{"formula": "TiGaPdIn", "sg": "R-3m", "xc": "ML-r2SCAN", "elastic stiffness constant C44 [GPa]": 43.1}
{"formula": "TiMnRuCu", "sg": "P-6", "xc": "ML-r2SCAN", "ρ0λ product [×10⁻¹⁶ Ω m²]": 17.4}
{"formula": "YCoSb2Se4", "sg": "C2", "case": "at 300 K", "xc": "ML-r2SCAN+rVV10", "percentage of the inverse lifetime of heat-carrying phonons due to four-phonon collisions": 11.5}
{"formula": "orthorhombic MgMn2Ir2Pd6Pt7", "sg": "Amm2", "xc": "ML-r2SCAN", "maximum plasma frequency [eV]": 3.54}
{"formula": "rhombohedral Na3PtSc3O8", "sg": "R-3m", "xc": "ML-r2SCAN", "linear pressure coefficient of Eg [meV/GPa]": 5}
{"formula": "Ag2GeSiS4", "sg": "Pmn21", "xc": "ML-r2SCAN", "DOS effective mass md* of the conduction band [mₑ]": 1.35}
{"formula": "monoclinic PtN2S2", "sg": "C2/m", "case": "substitutional silicon on the nitrogen site", "xc": "ML-DD-RSH-CAM", "remark": "further charges may be stable", "(0/-) thermodynamic transition level below the conduction band edge [eV]": 0.62}
{"formula": "BaBeGeSe4", "sg": "Ama2", "xc": "ML-r2SCAN+rVV10", "effective mass of holes in the c direction [mₑ]": 1.14}